Estimates, from a fitted model

Columns: ML-estimated transverse velocity [km/s]; ML-estimated thermal conductivity λ [W/(m K)]; ML-estimated volume per atom [Å³ per atom]; ML-estimated point of fusion [K]; ML-estimated Debye temperature [K]
Sr2Ca6Si3O6 = 3.94, 2.45, 19.05, 1791, 464